# ML estimates (not calculations)

## francium oxide(0001) (R3̄m)
ML-r²SCAN+rVV10 results
surface formation energy: 0.11 J m⁻²